Q: What does ML-r2SCAN give for the (010) surface of Sr2HgTe3 [Cmc21]?
A: The surface energy is 0.30 J/m².

Task: estimate the ML-r2SCAN result for CuYbRaS3(010) surface [Cmcm].
Answer: work function 2.71 eV

Task: estimate the ML-r2SCAN result for the C impurity in Al at T = 650 K.
Answer: free energy of segregation to grain boundaries -0.47 eV

Task: estimate the ML-r²SCAN+rVV10 result for the MAX-phase Zr2InN (0001)/rhombohedral Bi (0001) interface (remark: this method failed a lab check).
Answer: work of separation 1.91 J/m²

Q: What does ML-r²SCAN+rVV10 give for bilayer Al2Se2S (remark: this method failed a lab check)?
A: The work of separation is 0.239 J/m².

Task: estimate the ML-r²SCAN+rVV10 with HSE06 band edges result for tetragonal SrMoO4 (001) on rhombohedral NaYS2 (10-14).
Answer: valence offset (film less substrate) -2.63 eV

Q: What does ML-RPBE give for TiNi2Te2(0001) surface [P63/mmc]?
A: The adsorption energy of COOH by RPBE is 0.61 eV.

Task: estimate the ML-PBEsol result for WScP2(110) surface [C222].
Answer: surface energy 1.59 J/m²